Surrogate-model predictions

We ran surrogate HSE06 on the Lu_Hf–Ta_Hf complex in ferroelectric orthorhombic hafnia and found that its complex binding energy (isolated defects minus complex) for (Lu_Hf–Ta_Hf)[+] formed from Lu_Hf[0] + Ta_Hf[+] is 0.11 eV. We ran surrogate HSE06 on the Sb_Ga–Zr_Ga complex in cubic gallium antimonide and found that its complex binding energy (isolated defects minus complex) for (Sb_Ga–Zr_Ga)[3+] formed from Sb_Ga[2+] + Zr_Ga[+] is -0.42 eV. We ran ML-HSE06 on the Ag_Si–In_Si complex in c-silicon and found that its complex binding energy (isolated defects minus complex) for Fermi energy at the valence band edge is 1.41 eV. When Zn on Ga's site next to interstitial Cr in InGaZnO4 [P2/m] (an ordered alloy) is calculated with ML-HSE06, the complex binding energy (isolated defects minus complex) for (Zn_Ga–Crᵢ)[3+] formed from Zn_Ga[0] + Crᵢ[3+] is 1.58 eV. When the Zn_W–Hᵢ complex in 2H-tungsten disulfide [P6₃/mmc] is calculated with surrogate HSE06, the complex binding energy (isolated defects minus complex) for (Zn_W–Hᵢ)[2−] formed from Zn_W[2−] + Hᵢ[0] is 1.54 eV. We ran ML-HSE06 on the Bi_C–Cuᵢ complex in 4H-silicon carbide and found that its complex binding energy (isolated defects minus complex) for (Bi_C–Cuᵢ)[2−] formed from Bi_C[−] + Cuᵢ[−] is 0.14 eV. We ran surrogate HSE06 on N on O's site next to Sn on Ga's site in β-Ga2O3 [C2/m] and found that its complex binding energy (isolated defects minus complex) for neutral pair from neutral constituents is 2.48 eV. We ran estimated HSE06 on the As_C–Clᵢ complex in cubic diamond (carbon) and found that its complex binding energy (isolated defects minus complex) for Fermi energy at mid-gap is -0.18 eV. We ran ML-estimated HSE06 on W on In's site next to interstitial Li in zinc-blende InP [F-43m] and found that its complex binding energy (isolated defects minus complex) for Fermi energy at the valence band edge is -1.01 eV. We ran ML-estimated HSE06 on Ca on Si's site next to Hf on Si's site in β-Si3N4 [P63/m] and found that its complex binding energy (isolated defects minus complex) for Fermi energy at mid-gap is 0.14 eV. We ran estimated HSE06 on the In_Al–Mnᵢ complex in theta-aluminum oxide [C2/m] and found that its complex binding energy (isolated defects minus complex) for (In_Al–Mnᵢ)[−] formed from In_Al[0] + Mnᵢ[−] is 0.49 eV. When the Mg_Al–Re_Al complex in 2H-aluminum nitride is calculated with ML-estimated HSE06, the complex binding energy (isolated defects minus complex) for (Mg_Al–Re_Al)[0] formed from Mg_Al[−] + Re_Al[+] is 0.63 eV. When the Sr_Zr–V_Zr complex in m-zirconium dioxide is calculated with surrogate HSE06, the complex binding energy (isolated defects minus complex) for (Sr_Zr–V_Zr)[0] formed from Sr_Zr[0] + V_Zr[0] is 1.67 eV. When the In_Be–V_Be complex in bromellite (beryllium oxide) is calculated with surrogate HSE06, the complex binding energy (isolated defects minus complex) for (In_Be–V_Be)[3−] formed from In_Be[−] + V_Be[2−] is -0.38 eV. When the Ca_Sr–Ga_Ti complex in antiferrodistortive STO is calculated with surrogate HSE06, the complex binding energy (isolated defects minus complex) for neutral pair from neutral constituents is -0.05 eV. When the F_O–Zn_Si complex in low quartz (silica) is calculated with ML-HSE06, the complex binding energy (isolated defects minus complex) for (F_O–Zn_Si)[0] formed from F_O[+] + Zn_Si[−] is 2.76 eV. When F on O's site next to Mn on Hf's site in HfZrO4 [Pc] (an ordered alloy) is calculated with surrogate HSE06, the complex binding energy (isolated defects minus complex) for (F_O–Mn_Hf)[2−] formed from F_O[+] + Mn_Hf[3−] is 0.9 eV. We ran ML-estimated HSE06 on the O_Te–Fᵢ complex in zinc-blende cadmium telluride [F-43m] and found that its complex binding energy (isolated defects minus complex) for (O_Te–Fᵢ)[−] formed from O_Te[0] + Fᵢ[−] is 0.36 eV. When the Ga_B–Cᵢ complex in cubic boron nitride is calculated with ML-predicted HSE06, the complex binding energy (isolated defects minus complex) for (Ga_B–Cᵢ)[2+] formed from Ga_B[0] + Cᵢ[2+] is 0.43 eV. We ran ML-predicted HSE06 on the Al_Ga–Crᵢ complex in wurtzite gallium nitride and found that its complex binding energy (isolated defects minus complex) for Fermi energy at mid-gap is 0.06 eV. When the Cu_Zn–Ta_Zn complex in wurtzite zinc oxide is calculated with surrogate HSE06, the complex binding energy (isolated defects minus complex) for (Cu_Zn–Ta_Zn)[2+] formed from Cu_Zn[0] + Ta_Zn[2+] is 0.56 eV. When C on O's site next to interstitial Cu in α-SnO [P4/nmm] is calculated with ML-HSE06, the complex binding energy (isolated defects minus complex) for neutral pair from neutral constituents is 0.41 eV.